Estimates, from a fitted model

Columns: ML-estimated bandgap [electron volts]; ML-estimated compression modulus [GPa]; ML-estimated high-frequency dielectric constant
Bi2CdSe4 = 0.63 46 15.1
P0.99As0.01Cl3 = 4.61 6.3 3.26
Ba0.01LiB0.99F4 = 11.78 10 1.60
LaCu0.4Sn0.1Te1.9 = 0.77 50 11.4
Be3F9KNi = 6.16 42 1.78
Ag0.65Eu0.0135Bi0.4365I2 = 1.63 15 6.9
IrO4Ta = 2.05 260 6.6
Dy2Na2S7SnZn = 2.63 42 5.1